Surrogate-model predictions

| formula | method | remark | work of separation [J/m²] |
|---|---|---|---|
| P6/mmm ScB2(10-11) on F-43m GaSb(110) | surrogate r2SCAN+rVV10 | this method failed a lab check: work of separation | 1.44 |
| Pm-3m NdCd(100) on R-3c Zr3O(10-11) | surrogate r2SCAN+rVV10 | - | 2.69 |
| I4$_1$/amd NbBO$_4$(110)/R$\bar{3}$m RbLuS$_2$(10$\bar{1}$4) | surrogate r2SCAN+rVV10 | - | 0.36 |
| Pnma NiGe(001)/P4$_2$/mnm GeO$_2$(101) | surrogate r2SCAN+rVV10 | this method failed a lab check: work of separation | 1.21 |